Surrogate-model predictions

Within ML-predicted r²SCAN+rVV10, the hexagonal Na3P (0001)/cubic FeSi (100) interface is found to have a work per unit area to separate the interface into two free surfaces of 1.15 J/m².
the orthorhombic TaNi3 (010)/hexagonal Mn5Ge3 (10-10) interface was studied in ML-predicted r²SCAN+rVV10, where its work per unit area to separate the interface into two free surfaces equals 3.83 J/m².
the hexagonal Hf (0001)/tetragonal YSi2 (001) interface was studied in ML-predicted r²SCAN+rVV10, where its work per unit area to separate the interface into two free surfaces equals 3.88 J/m².
the rhombohedral PtCoO2 (11-20)/orthorhombic RuSb2 (101) interface was studied in ML-predicted r²SCAN+rVV10 (remark: this method failed a lab check: work of separation), where its work per unit area to separate the interface into two free surfaces equals 1.9 J/m².
Within ML-predicted r²SCAN+rVV10, the cubic HfB12 (100)/rhombohedral Sb2Te2Se (0001) interface (remark: this method failed a lab check: work of separation) is found to have a work per unit area to separate the interface into two free surfaces of 0.53 J/m².
C2/c Cu6Sn5(100) on Fm-3m Ni(110) was studied in ML-predicted r²SCAN+rVV10, where its work per unit area to separate the interface into two free surfaces equals 3.29 J/m².
Within ML-predicted r²SCAN+rVV10, the tetragonal SrGa4 (112)/orthorhombic TiSi (001) interface is found to have a work per unit area to separate the interface into two free surfaces of 1.74 J/m².
Within ML-predicted r²SCAN+rVV10, the trigonal Sc2C (0001)/hexagonal YbSi2 (10-11) interface is found to have a work per unit area to separate the interface into two free surfaces of 2.2 J/m².
Within ML-predicted r²SCAN+rVV10, the orthorhombic Co2Si (101)/hexagonal MoP (10-10) interface is found to have a work per unit area to separate the interface into two free surfaces of 3.99 J/m².
Fm-3m Pt(111) on R-3c AlF3(10-14) was studied in ML-predicted r²SCAN+rVV10 (remark: this method failed a lab check: work of separation), where its work per unit area to separate the interface into two free surfaces equals 0.5 J/m².
the hexagonal YCu5 (10-10)/triclinic HfZrO4 (101) [baddeleyite (-101)] interface was studied in ML-predicted r²SCAN+rVV10 (remark: this method failed a lab check: work of separation), where its work per unit area to separate the interface into two free surfaces equals 2.02 J/m².
Within ML-predicted r²SCAN+rVV10, the hexagonal VB2 (10-11)/hexagonal MoN (10-11) interface is found to have a work per unit area to separate the interface into two free surfaces of 2.99 J/m².
Within ML-predicted r²SCAN+rVV10, the cubic ZrIr3 (100)/monoclinic TiO (20-1) interface is found to have a work per unit area to separate the interface into two free surfaces of 4.26 J/m².
Within ML-predicted r²SCAN+rVV10, the cubic Ir (111)/cubic PrCd (100) interface is found to have a work per unit area to separate the interface into two free surfaces of 4.25 J/m².
the cubic MgPd (100)/orthorhombic NbB (010) interface was studied in ML-predicted r²SCAN+rVV10, where its work per unit area to separate the interface into two free surfaces equals 4.87 J/m².
Within ML-predicted r²SCAN+rVV10, the cubic V (100)/hexagonal YCuO2 (10-10) interface (remark: this method failed a lab check: work of separation) is found to have a work per unit area to separate the interface into two free surfaces of 2.03 J/m².
Within ML-predicted r²SCAN+rVV10, the orthorhombic Ba2ZnAs2 (010)/monoclinic MgWO4 (010) interface is found to have a work per unit area to separate the interface into two free surfaces of 0.89 J/m².
Pm-3m RbCaF3(100) on P4/mmm K2PdCl4(001) was studied in ML-predicted r²SCAN+rVV10, where its work per unit area to separate the interface into two free surfaces equals 0.47 J/m².
P-6m2 NbN(10-11) on I4/mmm Ba2ZnN2(001) was studied in ML-predicted r²SCAN+rVV10 (remark: this method failed a lab check: work of separation), where its work per unit area to separate the interface into two free surfaces equals 1.85 J/m².
Pm-3m Ca3SnO(110) on F-43m BeTe(110) was studied in ML-predicted r²SCAN+rVV10, where its work per unit area to separate the interface into two free surfaces equals 0.59 J/m².
Within ML-predicted r²SCAN+rVV10, the hexagonal Hf (10-10)/rhombohedral KHoS2 (10-14) interface (remark: this method failed a lab check: work of separation) is found to have a work per unit area to separate the interface into two free surfaces of 1.6 J/m².
the cubic Li3Sb (100)/cubic Si (111) interface was studied in ML-predicted r²SCAN+rVV10, where its work per unit area to separate the interface into two free surfaces equals 1.81 J/m².
V2C (110) covered by Pd (001) was studied in ML-predicted r²SCAN+rVV10 (remark: this method has passed no lab check, and failed one on pairs that react), where its reversible work per unit area to separate the interface into two free surfaces equals 4.56 J/m².
the orthorhombic AlGaN2 (010) [wurtzite (10-10)]/monoclinic ZnSiO3 (110) interface was studied in ML-predicted r²SCAN+rVV10, where its work per unit area to separate the interface into two free surfaces equals 0.96 J/m².
the cubic Nb (110)/tetragonal BiOCl (001) interface was studied in ML-predicted r²SCAN+rVV10 (remark: this method failed a lab check: work of separation), where its work per unit area to separate the interface into two free surfaces equals 0.92 J/m².
the cubic YAg (110)/cubic Ni3Si (100) interface was studied in ML-predicted r²SCAN+rVV10, where its work per unit area to separate the interface into two free surfaces equals 3.74 J/m².
Within ML-predicted r²SCAN+rVV10, the orthorhombic Ru5Si3 (100)/orthorhombic ZrSi (111) interface is found to have a work per unit area to separate the interface into two free surfaces of 3.88 J/m².
Within ML-predicted r²SCAN+rVV10, the cubic LaS (100)/orthorhombic Y3Ge4 (001) interface is found to have a work per unit area to separate the interface into two free surfaces of 1.08 J/m².
the tetragonal BaWO4 (001)/monoclinic ZrSe3 (001) interface was studied in ML-predicted r²SCAN+rVV10, where its work per unit area to separate the interface into two free surfaces equals 0.29 J/m².
Within ML-predicted r²SCAN+rVV10, the cubic Ni3Ge (111)/cubic YZn (100) interface is found to have a work per unit area to separate the interface into two free surfaces of 3.37 J/m².
the hexagonal AlN (10-10)/monoclinic BiVO4 (110) interface was studied in ML-predicted r²SCAN+rVV10, where its work per unit area to separate the interface into two free surfaces equals 1.52 J/m².
Within ML-predicted r²SCAN+rVV10, the orthorhombic FeAl3Si2 (100)/tetragonal TaMoN (001) interface is found to have a work per unit area to separate the interface into two free surfaces of 1.52 J/m².